ML estimates for known or invented materials (not first-principles results):

Task: estimate the ML-r2SCAN+U result for NaCoNbO₄ (space group Pnma, no. 62).
Answer: highest Γ-point LO phonon wavenumber 877 1/cm

Task: estimate the ML-r2SCAN result for ZnZrTeO6 (space group P-31c).
Answer: highest Γ-point LO phonon wavenumber 733 1/cm

Task: estimate the ML-r2SCAN+rVV10 result for Ag₂Al₂TeO₃ (space group C2, no. 5).
Answer: highest Γ-point LO phonon wavenumber 826 1/cm

Q: What does ML-r2SCAN give for ZnLaRhO₄ (space group Imma, no. 74)?
A: The highest Γ-point LO phonon wavenumber is 645 1/cm.